At the ML-r2SCAN+rVV10 level, an Al (001) coating on rock salt-structured VC (110) (remark: this method failed a lab check) shows a W_sep of 3.80 J/m^2.

At the ML-r2SCAN+rVV10 level, a Ni (111) coating on rutile-structured ZnF₂ (110) (remark: this method failed a lab check) shows a W_sep of 0.81 J/m^2.

According to ML-r2SCAN+rVV10, a Co (0001) coating on rock salt-structured KBr (001) (remark: this method failed a lab check) has a W_sep of 0.45 J/m^2.

At the ML-r2SCAN+rVV10 level, an Ir (001) coating on V-terminated A15-structured V₃Si (001) (remark: this method failed a lab check) shows a W_sep of 5.89 J/m^2.

According to ML-r2SCAN+rVV10, a Mg (0001) coating on ruthenium diboride-structured RuB₂ (110) (remark: this method failed a lab check) has a W_sep of 2.62 J/m^2.

At the ML-r2SCAN+rVV10 level, a Cd (0001) coating on Si-terminated caesium chloride-structured RuSi (111) (remark: this method failed a lab check) shows a W_sep of 1.64 J/m^2.

According to ML-r2SCAN+rVV10, a Fe (110) coating on rhombohedral MoB2-structured MoB₂ (101̄4) (remark: this method failed a lab check) has a W_sep of 4.20 J/m^2.

At the ML-r2SCAN+rVV10 level, a Li (110) coating on Al₂O₃ (100) (β-gallia type) (remark: this method failed a lab check) shows a W_sep of 0.54 J/m^2.

At the ML-r2SCAN+rVV10 level, an Au (111) coating on α-MoB-structured WB (112) (remark: this method failed a lab check) shows a W_sep of 2.57 J/m^2.

According to ML-r2SCAN+rVV10, Pt(001) on Ta2C(0001) (anti-CdI2 structure) (remark: this method failed a lab check) has a W_sep of 6.35 J/m^2.

At the ML-r2SCAN+rVV10 level, a NiAl (110) coating on litharge-structured PbO (001) (remark: this method failed a lab check) shows a W_sep of 0.55 J/m^2.

According to ML-r2SCAN+rVV10, Re(0001) on Nb-ended NbB2(0001) (aluminium diboride structure) (remark: this method failed a lab check) has a W_sep of 5.77 J/m^2.